Machine-learning estimates, not calculations

compound; space group; case; functional; remark; result
diamond cubic Si; Fd-3m; substitutional As dopant paired with vanadium in an interstitial position; ML-HSE06; shallow levels aren't counted; ε(+1/0) − Ev 0.82 eV
hcp Ti; P6_3/mmc; migration of the B_Ti–V_Ti pair; estimated r2SCAN; -; migration barrier 1.14 eV
alpha-quartz SiO2; -; C–Zn complex (CSi–ZnSi); ML-HSE06; -; association energy for (C_Si-Zn_Si)× from C_Si× + Zn_Si× (positive if bound) 1.32 eV
zinc-blende AlAs; F-43m; Na on Al's site next to interstitial H; ML-HSE06; -; association energy for EF = Ev + Eg/2 (positive if bound) 1.44 eV
ZrO2; P21/c; As migration by the vacancy mechanism, monoclinic, on Zr's site, paired with a vacancy of Zr, charge -3; surrogate r2SCAN; -; migration barrier 2.85 eV
monoclinic HfO2; -; N–Ni complex (N_i–Ni_i); surrogate HSE06; shallow levels aren't counted; ε(−1/−2) − Ev 3.62 eV
beta-Ga2O3; C2/m; La–Zr complex (LaGa–ZrGa); ML-HSE06; shallow levels aren't counted; ε(+2/+1) − Ev 0.32 eV
zinc-blende InP; F-43m; vacancy–Cu complex (V_P–Cu_i); estimated HSE06; -; association energy for (V_P-Cu_i)•• from V_P• + Cu_i• (positive if bound) 0.41 eV
Sc2O3; Ia-3; Ge migration by the interstitial mechanism, bixbyite, charge +2; estimated r2SCAN; -; migration barrier 1.69 eV
wurtzite GaN; P63mc; Y on Ga's site next to interstitial N; ML-estimated HSE06; -; association energy for (Y_Ga-N_i)••• from Y_Ga× + N_i••• (positive if bound) 0.23 eV
B4 ZnO; -; Na–Se complex (NaZn–SeO); surrogate HSE06; -; association energy for neutral defects (positive if bound) 1.08 eV
sinoite (Si2N2O); -; Cl–P complex (ClO–PSi); ML-HSE06; -; association energy for (Cl_O-P_Si)× from Cl_O′ + P_Si• (positive if bound) 2.26 eV